Learned estimates of DFT results for known or invented materials (not simulated directly):

Within ML-HSE06, La3Mn2P3O14 (R-3m, rhombohedral) is found to have a reflectance R (hν < Eg) of 0.087.
Zn2CrFe3O8 (R-3, rhombohedral) was studied in ML-HSE06, where its reflectance R (hν < Eg) equals 0.136.